# A fitted model's guesses (not simulated directly)

* Li2MgZnBi2 (Ibam): ML-r²SCAN+rVV10 electron effective mass 0.36 m0